Machine-learning estimates, not calculations

Calculations on the Na_i-Cu_i complex in orthorhombic HfO2 (hafnia) in Pca21, no. 29 with estimated HSE06 yield a complex binding energy (> 0 is attractive) for (Cu_i–Na_i)•• from Cu_i• + Na_i• of 0.01 eV.
With ML-HSE06, we obtain for the Fe_i-Be_C complex in zincblende silicon carbide a complex binding energy (> 0 is attractive) for neutral pair from neutral constituents of 3.68 eV.
With ML-estimated HSE06, we obtain for the Ca_Ga-C_N complex in GaN (gallium nitride) a complex binding energy (> 0 is attractive) for Fermi level at the conduction band minimum of -1.16 eV.